Predictions of a model fitted to DFT for known or invented materials (not calculations).

Calculations on Sc₉MnIn₂Pt₆ in Pbca, #61 with ML-r2SCAN yield an interband contribution to ε2 at 1.5 eV of 15.9. Calculations on BaZrO₃(100) [Pm3̄m] on an InN(0001)A [P6₃mc] substrate with ML-r²SCAN+rVV10 yield a closest atomic contact across the interface of 2.07 Å.